TiSi2 (111) (Fddd)/Au2O3 (010); ML-r2SCAN+rVV10; shortest distance across: 1.6 Å
R-3m Sr2NI(0001) on I4/mcm SrS2(001); ML-r2SCAN+rVV10; shortest distance across: 3.3 Å